According to ML-r²SCAN, ZrBeMn₂ in P4/mmm, #123 has a dip reflectance of 44.5 %. According to ML-r²SCAN, CaNiPdSi₂ in I-4m2, #119 has a dip reflectance of 35.9 %. According to ML-r²SCAN, Sr₃La₄YMg₃Pd₆ in P-6m2, #187 has a dip reflectance of 36.6 %. According to ML-r²SCAN, Al₂Ga₆AgSn₃ in P-6m2, #187 has a dip reflectance of 79.9 %. According to ML-r²SCAN, ErAlCrFe₄Co₃ in P-4m2, #115 has a dip reflectance of 52.9 %. According to ML-r²SCAN, ScMgAu₄Sb₂ in R-3m, #166 has a dip reflectance of 58.4 %. According to ML-r²SCAN, MnNi₂In₂ in P4/mmm, #123 has a dip reflectance of 41.8 %. According to ML-r²SCAN, Lu₈AsP₃S₄ in R-3m, #166 has a dip reflectance of 6.1 %. At the ML-r²SCAN level, SrNi₃Ag₂ in P6/mmm, #191 shows a dip reflectance of 48.4 %. At the ML-r²SCAN level, Al₃Cu₂Ag₄Au₂₁ in P4/mmm, #123 shows a dip reflectance of 46.1 %. At the ML-r2SCAN+rVV10 level, Ba₄Hf₃Ga₂Cu₂Sn in Cm, #8 shows a dip reflectance of 41.4 %. According to ML-r²SCAN, Ca2MgPd3Sn4 in P-4m2 has a dip reflectance of 29.6 %. At the ML-r²SCAN level, NiPd2Au2 in C2/m shows a dip reflectance of 55.1 %. At the ML-r²SCAN level, Y₃TiAl₃Zn₂ in P-62m, #189 shows a dip reflectance of 47.0 %. According to ML-r2SCAN+rVV10, TlTeO in Cmcm, #63 has a dip reflectance of 22.7 %. According to ML-r²SCAN, CrMnAg₂ in F-43m, #216 has a dip reflectance of 40.5 %. At the ML-r2SCAN+rVV10 level, K₄P₃ in Cmcm, #63 shows a dip reflectance of 13.8 %. According to ML-r²SCAN, Ag3NiPd2 in P4/mmm has a dip reflectance of 52.5 %. At the ML-r²SCAN level, Sc₅Pt₃ in P6₃/mcm, #193 shows a dip reflectance of 37.6 %. At the ML-r²SCAN level, YNi2Al2 in I4/mmm shows a dip reflectance of 43.9 %. According to ML-r²SCAN, Ca₃Pt₈Cu in R3m, #160 has a dip reflectance of 51.6 %. According to ML-r²SCAN, Ta₅VRh₄ in P4/mmm, #123 has a dip reflectance of 50.8 %. According to ML-r²SCAN, Zr₄BN₂ in C2/m, #12 has a dip reflectance of 39.7 %. According to ML-r²SCAN, ScNi₄As₈ in I4/mmm, #139 has a dip reflectance of 52.2 %. At the ML-r2SCAN+rVV10 level, Sc₆As₂SeN₃ in C2/m, #12 shows a dip reflectance of 31.3 %. According to ML-r²SCAN, Ti₁₂Si₃BRh₂ in Cmm2, #35 has a dip reflectance of 48.2 %. At the ML-r²SCAN level, Sc₄Ru₂NiIn in R-3m, #166 shows a dip reflectance of 39.1 %. According to ML-r²SCAN, Na6Ag7 in R-3m has a dip reflectance of 58.5 %. At the ML-r²SCAN level, NbWRuCr in F-43m, #216 shows a dip reflectance of 57.5 %. According to ML-r²SCAN, HoZr3Ir2 in Pmc21 has a dip reflectance of 42.2 %. At the ML-r²SCAN level, Ca3Rh2Sn3 in P-62m shows a dip reflectance of 45.2 %. According to ML-r²SCAN, MgAuGa₅ in P6/mmm, #191 has a dip reflectance of 76.3 %.